Task: estimate the ML-r²SCAN result for amorphous SiO2/HfO2 with an oxide layer of 50% Bi and 50% Pa (remark: a learned potential made the glass; this method failed a lab check; the HfO2 is largely crystalline).
Answer: shift in threshold voltage -0.41 V

Task: estimate the ML-r²SCAN result for an amorphous SiO₂/HfO₂ stack with an oxide layer whose cations are 75% terbium and 25% zirconium (remark: a learned potential made the glass; this method failed a lab check; the HfO2 is largely crystalline).
Answer: shift in threshold voltage -0.33 V

Task: estimate the ML-r²SCAN result for an amorphous SiO₂/HfO₂ stack with an oxide layer whose cations are 50% gallium and 50% thorium (remark: a learned potential made the glass; this method failed a lab check; the HfO2 is largely crystalline).
Answer: shift in threshold voltage -0.14 V

Q: What does ML-r²SCAN give for an amorphous SiO₂/HfO₂ stack with an oxide layer whose cations are 50% strontium and 50% tin (remark: a learned potential made the glass; this method failed a lab check; the HfO2 is largely crystalline)?
A: The shift in threshold voltage is -0.64 V.

Q: What does ML-r²SCAN give for amorphous SiO2/HfO2 with an oxide layer of 50% Ce and 50% Gd (remark: a learned potential made the glass; this method failed a lab check; the HfO2 is largely crystalline)?
A: The shift in threshold voltage is -0.47 V.

Task: estimate the ML-r²SCAN result for amorphous SiO2/HfO2 with an oxide layer of 75% V and 25% Li (remark: a learned potential made the glass; this method failed a lab check; the HfO2 is largely crystalline).
Answer: shift in threshold voltage -0.52 V

Q: What does ML-r²SCAN give for an amorphous SiO₂/HfO₂ stack with an oxide layer whose cations are 75% ytterbium and 25% strontium (remark: a learned potential made the glass; this method failed a lab check; the HfO2 is largely crystalline)?
A: The shift in threshold voltage is -0.53 V.

Q: What does ML-r²SCAN give for an amorphous SiO₂/HfO₂ gate stack with RaO_x dipole layer (remark: a learned potential made the glass; this method failed a lab check; the HfO2 is largely crystalline)?
A: The shift in threshold voltage is -1.12 V.

Task: estimate the ML-r²SCAN result for an amorphous SiO₂/HfO₂ stack with an oxide layer whose cations are 75% indium and 25% carbon (remark: a learned potential made the glass; this method failed a lab check; the HfO2 is largely crystalline).
Answer: shift in threshold voltage -0.16 V

Q: What does ML-r²SCAN give for an amorphous SiO₂/HfO₂ stack with an oxide layer whose cations are 50% thallium and 50% phosphorus (remark: a learned potential made the glass; this method failed a lab check; the HfO2 is largely crystalline)?
A: The shift in threshold voltage is -0.95 V.

Task: estimate the ML-r²SCAN result for an amorphous SiO₂/HfO₂ stack with an oxide layer whose cations are 50% calcium and 50% zirconium (remark: a learned potential made the glass; this method failed a lab check; the HfO2 is largely crystalline).
Answer: shift in threshold voltage -0.49 V

Task: estimate the ML-r²SCAN result for an amorphous SiO₂/HfO₂ stack with an oxide layer whose cations are 75% cerium and 25% neodymium (remark: a learned potential made the glass; this method failed a lab check; the HfO2 is largely crystalline).
Answer: shift in threshold voltage -0.49 V

Task: estimate the ML-r²SCAN result for amorphous SiO2/HfO2 with an oxide layer of 50% Ta and 50% Zr (remark: a learned potential made the glass; this method failed a lab check; the HfO2 is largely crystalline).
Answer: shift in threshold voltage -0.12 V

Task: estimate the ML-r²SCAN result for an amorphous SiO₂/HfO₂ stack with an oxide layer whose cations are 50% aluminum and 50% tellurium (remark: a learned potential made the glass; this method failed a lab check; the HfO2 is largely crystalline).
Answer: shift in threshold voltage -0.37 V

Q: What does ML-r²SCAN give for an amorphous SiO₂/HfO₂ stack with an oxide layer whose cations are 75% tin and 25% indium (remark: a learned potential made the glass; this method failed a lab check; the HfO2 is largely crystalline)?
A: The shift in threshold voltage is -0.04 V.

Task: estimate the ML-r²SCAN result for an amorphous SiO₂/HfO₂ stack with an oxide layer whose cations are 50% cerium and 50% calcium (remark: a learned potential made the glass; this method failed a lab check; the HfO2 is largely crystalline).
Answer: shift in threshold voltage -0.63 V

Task: estimate the ML-r²SCAN result for an amorphous SiO₂/HfO₂ stack with an oxide layer whose cations are 50% terbium and 50% titanium (remark: a learned potential made the glass; this method failed a lab check; the HfO2 is largely crystalline).
Answer: shift in threshold voltage -0.21 V

Q: What does ML-r²SCAN give for amorphous SiO2/HfO2 with an oxide layer of 50% P and 50% Zr (remark: a learned potential made the glass; this method failed a lab check; the HfO2 is largely crystalline)?
A: The shift in threshold voltage is -0.29 V.

Q: What does ML-r²SCAN give for an amorphous SiO₂/HfO₂ stack with an oxide layer whose cations are 75% praseodymium and 25% samarium (remark: a learned potential made the glass; this method failed a lab check; the HfO2 is largely crystalline)?
A: The shift in threshold voltage is -0.59 V.

Task: estimate the ML-r²SCAN result for an amorphous SiO₂/HfO₂ stack with an oxide layer whose cations are 75% tantalum and 25% promethium (remark: a learned potential made the glass; this method failed a lab check; the HfO2 is largely crystalline).
Answer: shift in threshold voltage -0.21 V

Task: estimate the ML-r²SCAN result for an amorphous SiO₂/HfO₂ stack with an oxide layer whose cations are 75% lutetium and 25% radium (remark: a learned potential made the glass; this method failed a lab check; the HfO2 is largely crystalline).
Answer: shift in threshold voltage -0.49 V

Q: What does ML-r²SCAN give for an amorphous SiO₂/HfO₂ stack with an oxide layer whose cations are 75% tin and 25% zirconium (remark: a learned potential made the glass; this method failed a lab check; the HfO2 is largely crystalline)?
A: The shift in threshold voltage is -0.06 V.

Q: What does ML-r²SCAN give for an amorphous SiO₂/HfO₂ stack with an oxide layer whose cations are 50% holmium and 50% vanadium (remark: a learned potential made the glass; this method failed a lab check; the HfO2 is largely crystalline)?
A: The shift in threshold voltage is -0.20 V.

Q: What does ML-r²SCAN give for an amorphous SiO₂/HfO₂ stack with an oxide layer whose cations are 75% calcium and 25% cerium (remark: a learned potential made the glass; this method failed a lab check; the HfO2 is largely crystalline)?
A: The shift in threshold voltage is -0.75 V.

Q: What does ML-r²SCAN give for amorphous SiO2/HfO2 with an oxide layer of 75% Ho and 25% Nb (remark: a learned potential made the glass; this method failed a lab check; the HfO2 is largely crystalline)?
A: The shift in threshold voltage is -0.23 V.

Task: estimate the ML-r²SCAN result for an amorphous SiO₂/HfO₂ gate stack with TiO_x dipole layer (remark: a learned potential made the glass; this method failed a lab check; the HfO2 is largely crystalline).
Answer: shift in threshold voltage -0.09 V

Q: What does ML-r²SCAN give for amorphous SiO₂/HfO₂ with a mixed-oxide dipole layer (50% Ta, 50% Sn, 3.6×10¹⁴ cations/cm²) (remark: a learned potential made the glass; this method failed a lab check; the HfO2 is largely crystalline)?
A: The shift in threshold voltage is -0.16 V.

Q: What does ML-r²SCAN give for an amorphous SiO₂/HfO₂ stack with an oxide layer whose cations are 75% germanium and 25% europium (remark: a learned potential made the glass; this method failed a lab check; the HfO2 is largely crystalline)?
A: The shift in threshold voltage is -0.18 V.

Task: estimate the ML-r²SCAN result for amorphous SiO₂/HfO₂ with a mixed-oxide dipole layer (50% Ba, 50% Lu, 3.6×10¹⁴ cations/cm²) (remark: a learned potential made the glass; this method failed a lab check; the HfO2 is largely crystalline).
Answer: shift in threshold voltage -0.87 V

Task: estimate the ML-r²SCAN result for an amorphous SiO₂/HfO₂ stack with an oxide layer whose cations are 75% tin and 25% gadolinium (remark: a learned potential made the glass; this method failed a lab check; the HfO2 is largely crystalline).
Answer: shift in threshold voltage -0.12 V

Q: What does ML-r²SCAN give for an amorphous SiO₂/HfO₂ stack with an oxide layer whose cations are 75% radium and 25% strontium (remark: a learned potential made the glass; this method failed a lab check; the HfO2 is largely crystalline)?
A: The shift in threshold voltage is -1.19 V.

Task: estimate the ML-r²SCAN result for an amorphous SiO₂/HfO₂ stack with an oxide layer whose cations are 75% tantalum and 25% gadolinium (remark: a learned potential made the glass; this method failed a lab check; the HfO2 is largely crystalline).
Answer: shift in threshold voltage -0.17 V